# ML estimates for known or invented materials (not calculations)

amorphous Fe59Si41 oxide / ML-r2SCAN (remark: a learned potential made the glass) / total dielectric constant (electronic + ionic) 8.1
Ge$_{0.17}$As$_{0.08}$Sb$_{0.06}$Te$_{0.69}$ glass / ML-r2SCAN (remark: a learned potential made the glass) / total dielectric constant (electronic + ionic) 29.6
Si$_{0.64}$K$_{0.25}$B$_{0.11}$O$_{1.57}$ glass / ML-r2SCAN (remark: a learned potential made the glass) / total dielectric constant (electronic + ionic) 5.18
amorphous Ga44C26H23O7 at 2.075 g/cm³ / ML-r2SCAN (remark: a learned potential made the glass) / total dielectric constant (electronic + ionic) 10.5
amorphous Ti77Lu23 oxide / ML-r2SCAN (remark: a learned potential made the glass) / total dielectric constant (electronic + ionic) 26.2
amorphous Sn58Ta30Ni12 oxide / ML-r2SCAN (remark: a learned potential made the glass) / total dielectric constant (electronic + ionic) 15.6
In$_{0.61}$Zn$_{0.31}$Ga$_{0.08}$O$_{1.34}$ glass / ML-r2SCAN (remark: a learned potential made the glass) / total dielectric constant (electronic + ionic) 15.0
Ta$_{0.15}$P$_{0.05}$Se$_{0.8}$ glass / ML-r2SCAN (remark: a learned potential made the glass) / total dielectric constant (electronic + ionic) 11.8
Al$_{0.47}$Ta$_{0.37}$Ti$_{0.16}$O$_{1.95}$ glass / ML-r2SCAN (remark: a learned potential made the glass) / total dielectric constant (electronic + ionic) 14.2
Si$_{0.59}$Al$_{0.16}$B$_{0.13}$Hf$_{0.12}$O$_{1.855}$ glass / ML-r2SCAN (remark: a learned potential made the glass) / total dielectric constant (electronic + ionic) 5.20
Ti$_{0.62}$Nb$_{0.31}$Y$_{0.07}$O$_{2.12}$ glass / ML-r2SCAN (remark: a learned potential made the glass) / total dielectric constant (electronic + ionic) 28.7
Ge$_{0.5}$Ti$_{0.5}$O$_2$ glass / ML-r2SCAN (remark: a learned potential made the glass) / total dielectric constant (electronic + ionic) 12.5
SiZrO$_x$N$_y$ glass (Si:Zr = 95:5, O:N = 58:42) / ML-r2SCAN (remark: a learned potential made the glass) / total dielectric constant (electronic + ionic) 6.34
amorphous Te63Ge17Nb15Al5 oxide / ML-r2SCAN (remark: a learned potential made the glass) / total dielectric constant (electronic + ionic) 18.9
CaSiO$_x$N$_y$ glass (Ca:Si = 52:48, O:N = 64:36) / ML-r2SCAN (remark: a learned potential made the glass) / total dielectric constant (electronic + ionic) 11.3
amorphous Al46Hf28Y26 oxide / ML-r2SCAN (remark: a learned potential made the glass) / total dielectric constant (electronic + ionic) 14.4